Provenance: each value below was estimated by a machine-learned model emulating the named method, and none was calculated or measured. Some random noise has been added.

Result for an interstitial gold atom at the junction of a-Al0.6Hf0.4O1.7 and SiGe(100) (remark: an idealized interface; a learned potential made the glass), ML-estimated r2SCAN level, dopant segregation energy: -1.43 eV.
In ML-estimated HSE06, the incremental interstitial binding energy associated with a vacancy with one Be on neighbouring lattice sites in diamond-cubic germanium after capturing an extra platinum atom between lattice sites (remark: all defects neutral) is 4.1 eV.
The ML-estimated r2SCAN value of the relaxed interfacial work of separation for VB(101) coated with Cu(111), with 8.9 atoms of sulfur per square nanometre at the boundary (remark: not checked against measurements) is 0.7 J m⁻².
For the interface segregation energy for WSi2 on Ge(100) with the tantalum interstitial at the interface (remark: an idealized interface), the ML-estimated r2SCAN value is -3.9 eV.
ML-estimated HSE06 | the Sc–Zn complex (Sc_Si–Zn_Si) in zirconium(IV) silicate (I41/amd, #141) | binding energy E_b for neutral defects (> 0 is attractive) | 0.0 eV
The neutral binding energy (referenced to the two isolated neutral defects, positive if pairing is favoured) obtained with ML-estimated HSE06 for substitutional silicon on the S site paired with substitutional antimony on the S site at nearest-neighbour distance in 1L WS2 is 1.17 eV.
Applied to TiN(001) on Al-terminated Ti2AlC(0001) with 1.3e15 chlorine atoms per square centimetre between them (remark: this method has passed no lab check, and failed one on pairs that react), ML-estimated r2SCAN+rVV10 gives the film-substrate work of separation (including relaxation, with the impurity remaining on the surface where it is more stable) as 1.5 J m⁻².
The work of adhesion (energy per area to part the interface into relaxed surfaces, leaving the impurity where the energy is lower) for the Ru(0001)/PdCoO2(01-12) interface after the addition of chromium at a coverage of 0.42 ML (remark: this method has passed no lab check, and failed one on pairs that react), according to ML-estimated r2SCAN+rVV10, is about 3.4 J m⁻².
Entry for indium on the Si sublattice at the interface between NiSi2 and SiGe(100) (remark: an idealized interface): ML-estimated r2SCAN segregation energy (minimum dopant energy over interface sites minus its energy within the semiconductor) = -0.7 eV.
If ML-estimated HSE06 is used for one palladium atom in an interstitial position trapped by the Te3V complex in Si-I (remark: all defects neutral), the resulting interstitial-to-cluster binding energy is about 1.45 eV.
Estimated work of adhesion (energy per area to part the interface into relaxed surfaces, leaving the impurity where the energy is lower) for an overlayer of Sn(100) on C49-structured TiSi2(001) with 7.4e14 phosphorus atoms per square centimetre at the buried interface (remark: this method has passed no lab check, and failed one on pairs that react) (ML-estimated r2SCAN+rVV10): 0.6 J m⁻².
ML-estimated r2SCAN puts the interfacial dopant segregation energy for the antimony-on-Ge substitution in the interfacial region of NbPtSi/Ge(100) (remark: an idealized interface) at -1.3 eV.
The short answer is that the ML-estimated r2SCAN+rVV10 work of separation after relaxation for ZrC(001) coated with NiAl(110), with 8.3e14 atoms/cm² of nitrogen at the boundary (remark: this method has passed no lab check, and failed one on pairs that react) is 2.1 J m⁻².
For the pairing energy (isolated defects minus complex) for neutral defects of Zn in an interstitial position neighboring a Sb substitutional on O (Zn_i–Sb_O) in cubic Y2O3 (Ia-3, No. 206), ML-estimated HSE06 yields about 4.1 eV.
This section concerns carbon occupying one Si site at the plane of contact between TaNi3 (relaxed from COD 1522612) and Si(100) (remark: an idealized interface), whose segregation energy (energy change on moving the dopant from inside the semiconductor to its most stable interface site) in ML-estimated r2SCAN is -0.3 eV.
Within the ML-estimated HSE06 approximation, the binding energy Eb (positive means attraction) for neutral defects for a pair made of Au substituting for Ge and Pt substituting for Ge (Au_{Ge}–Pt_{Ge}) in zincblende Si0.5Ge0.5 (F-43m, an ordered alloy) takes the value about 0.74 eV.
For the Nb(110)/Pb-terminated PbTiO3(100) interface after the addition of 0.78 ML of zirconium (remark: this method failed a lab check: a work of adhesion's change between two substrates), ML-estimated r2SCAN+rVV10 gives the relaxed separation work (lower of the values for leaving the impurity on the film or on the substrate) as 3.10 J m⁻².
The ML-estimated HSE06 functional places the binding energy for neutral defects (positive means attraction) for interstitial Hf next to interstitial Na in Si2N2O (Cmc21) at 0.7 eV.
